## Sr2Sb2O2Se3 (#12)
ML-r²SCAN+rVV10 shifted to the HSE06 gap results
589 nm absorption coefficient due to k-conserving transitions: 20.7 per μm

## Nd2BaTe4 (#62)
ML-r²SCAN+rVV10 shifted to the HSE06 gap results
589 nm absorption coefficient due to k-conserving transitions: 1.9 per μm

## SnAgCsF6 (#188)
ML-r²SCAN shifted to the HSE06 gap results
589 nm absorption coefficient due to k-conserving transitions: 0.0 per μm

## Be2PbRb2Cl8 (#166)
ML-r²SCAN shifted to the HSE06 gap + spin-orbit coupling results
589 nm absorption coefficient due to k-conserving transitions: 0.0 per μm

## Be3CrN4 (Pmn21)
ML-r²SCAN shifted to the HSE06 gap results
589 nm absorption coefficient due to k-conserving transitions: 0.0 per μm

## Fe4CdMn6CaO5 (#8)
ML-r²SCAN+U shifted to the HSE06 gap results
589 nm absorption coefficient due to k-conserving transitions: 23.7 per μm

## TlY8Na8Cs7Cl48 (#33)
ML-r²SCAN+rVV10 shifted to the HSE06 gap results
589 nm absorption coefficient due to k-conserving transitions: 0.0 per μm

## TiINO6 (#2)
ML-r²SCAN+U shifted to the HSE06 gap results
589 nm absorption coefficient due to k-conserving transitions: 0.0 per μm